Estimated by a model fitted to DFT

With ML-predicted r2SCAN+rVV10, we obtain for Pm-3m YPd3(111) on Fm-3m Au(111) a work of separation (WoS) of 3.04 J/m^2.
With ML-predicted r2SCAN+rVV10, we obtain for the CaAg (001) (Cmcm)/CsCl (110) (Pm-3m) interface (remark: this method failed a lab check: work of separation) a work of separation (WoS) of 0.61 J/m^2.
Calculations on the YGa2 (0001) (P6/mmm)/Bi2Te2Se (0001) (R-3m) interface with ML-predicted r2SCAN+rVV10 (remark: this method failed a lab check: work of separation) yield a work of separation (WoS) of 1.96 J/m^2.
Calculations on the PrMg2 (111) (Fd-3m)/LuMg (111) (Pm-3m) interface with ML-predicted r2SCAN+rVV10 yield a work of separation (WoS) of 1.87 J/m^2.
Calculations on Fm-3m DyH2(111) on Fdd2 Y3Ge5(010) with ML-predicted r2SCAN+rVV10 yield a work of separation (WoS) of 1.46 J/m^2.
With ML-predicted r2SCAN+rVV10, we obtain for the Ag (110) (Fm-3m)/CrI3 (0001) (R-3) interface (remark: this method failed a lab check: work of separation) a work of separation (WoS) of 0.6 J/m^2.
With ML-predicted r2SCAN+rVV10, we obtain for P4/mbm V3B2(100) on Pnma Sb2Se3(100) (remark: this method failed a lab check: work of separation) a work of separation (WoS) of 2.74 J/m^2.
With ML-predicted r2SCAN+rVV10, we obtain for the LiPb (11-20) (R-3m)/Cr2AlC (0001) (P6_3/mmc) interface a work of separation (WoS) of 2.6 J/m^2.
With ML-predicted r2SCAN+rVV10, we obtain for the YbIn (111) (Pm-3m)/Co (111) (Fm-3m) interface a work of separation (WoS) of 2.76 J/m^2.
With ML-predicted r2SCAN+rVV10, we obtain for Ce(111) on BaWO4(101) (scheelite structure) (remark: this method failed a lab check: a work of adhesion's change between two substrates) an interfacial cleavage energy of 0.84 J/m^2.
Calculations on the CoPt (100) (P4/mmm)/V8N (100) (P4_2/mnm) interface with ML-predicted r2SCAN+rVV10 yield a work of separation (WoS) of 5.37 J/m^2.
With ML-predicted r2SCAN+rVV10, we obtain for the VP (10-10) (P6_3/mmc)/Nb2AlC (0001) (P6_3/mmc) interface a work of separation (WoS) of 4.02 J/m^2.
With ML-predicted r2SCAN+rVV10, we obtain for the NbN (100) (Fm-3m)/Ag2BaSnS4 (001) (I222) interface (remark: this method failed a lab check: work of separation) a work of separation (WoS) of 0.89 J/m^2.
With ML-predicted r2SCAN+rVV10, we obtain for the Cu (100) (Fm-3m)/TaN (11-20) (P-62m) interface a work of separation (WoS) of 2.3 J/m^2.
Calculations on the CoGa (110) (Pm-3m)/VP (10-10) (P6_3/mmc) interface with ML-predicted r2SCAN+rVV10 yield a work of separation (WoS) of 2.84 J/m^2.
With ML-predicted r2SCAN+rVV10, we obtain for the BaSe3 (100) (P-42_1m)/SnSb2Te4 (0001) (R-3m) interface a work of separation (WoS) of 0.33 J/m^2.
With ML-predicted r2SCAN+rVV10, we obtain for the ThNi2 (0001) (P6/mmm)/CaO (100) (Fm-3m) interface (remark: this method failed a lab check: work of separation) a work of separation (WoS) of 1.14 J/m^2.
With ML-predicted r2SCAN+rVV10, we obtain for Fm-3m TiN(100) on Im-3 IrAs3(100) (remark: this method failed a lab check: work of separation) a work of separation (WoS) of 1.07 J/m^2.
Calculations on the Os (0001) (P6_3/mmc)/BaSb2O6 (10-11) (P-31m) interface with ML-predicted r2SCAN+rVV10 (remark: this method failed a lab check: work of separation) yield a work of separation (WoS) of 1.66 J/m^2.
With ML-predicted r2SCAN+rVV10, we obtain for the BaTiO3 (100) (Amm2)/MoSe2 (0001) (P6_3/mmc) interface a work of separation (WoS) of 0.48 J/m^2.
With ML-predicted r2SCAN+rVV10, we obtain for the Ga2O3 (100) (C2/m)/RbCl (100) (Fm-3m) interface a work of separation (WoS) of 0.33 J/m^2.
With ML-predicted r2SCAN+rVV10, we obtain for the VRh3 (110) (Pm-3m)/PbTiO3 (110) (Pm-3m) interface (remark: this method failed a lab check: work of separation) a work of separation (WoS) of 2.96 J/m^2.
With ML-predicted r2SCAN+rVV10, we obtain for P6/mmm YSi2(11-20) on Cmcm Pd3Te2(110) a work of separation (WoS) of 2.06 J/m^2.
Calculations on Fm-3m SrTe(100) on Pnma Sr2Sn(100) with ML-predicted r2SCAN+rVV10 yield a work of separation (WoS) of 0.49 J/m^2.